Please note that all values here are machine-learned estimates of the indicated method's results, not actual calculations or measurements. Some random noise has been added.

For the pair binding energy for As occupying one S site with the B adatom as its nearest neighbour in tungsten disulfide monolayer (remark: all defects neutral), the surrogate HSE06 value is 2.68 eV.
With exchange and correlation described by surrogate HSE06, the pairing energy (energy cost of separating the pair) for neutral pair from neutral constituents for Y on Ca's site next to interstitial Ru in CaF2 (Fm-3m) is about 0.7 eV.
In the case of an interstitial Pt atom held at a vacancy whose nearest neighbours include two Mg in Si, the trapping energy (energy released when the neutral cluster binds one more neutral interstitial) from surrogate HSE06 is about 2.44 eV.
Entry for the F–Ni complex (F$_{O}$–Ni$_{Ga}$) in beta-gallium oxide (C2/m): surrogate HSE06 E$_{b}$ for neutral defects (positive = bound) = 0.3 eV.
Note that the surrogate r2SCAN segregation energy (final minus initial energy as the dopant leaves the semiconductor interior for the best interface site) for Mg substituting for Ge in the interfacial region of dizirconium silicide/germanium(111) (remark: an idealized interface) is -2.04 eV.
We consider the Te-B pair (Te_As–B_i) in CuAu-I ordered In0.5Ga0.5As (an ordered alloy), for which the surrogate HSE06 E_bind (neutral defects, > 0 is attractive) is 0.4 eV.
Checked the surrogate HSE06 association energy for neutral pair from neutral constituents (positive = bound) for Sr_Si–Pd_Si in diamond cubic silicon (No. 227) and got about 2.0 eV.
Entry for S at an interstitial site bound to a vacancy with three Se on neighbouring lattice sites in germanium (remark: all defects neutral): surrogate HSE06 incremental interstitial binding energy = 1.68 eV.
Surrogate r2SCAN+rVV10 | thallium(0001) deposited over 1.3e15 atoms/cm² of S on ruthenium diboride-structured osmium diboride (110) (remark: this method has passed no lab check, and failed one on pairs that react) | film-substrate work of separation (including relaxation, with the impurity remaining on the surface where it is more stable) | 1.1 J m-2
